Estimated by a model fitted to DFT

We ran ML-predicted r2SCAN+rVV10 on monoclinic NbSb2(10-1)/W(110) (Pm-3n) and found that its separation work is 2.7 J m-2.
We ran ML-predicted r2SCAN+rVV10 on Pbam Ru5Si3(010) on Pcca BiGaO3(001) (remark: this method failed a lab check: work of separation) and found that its separation work is 1.7 J m-2.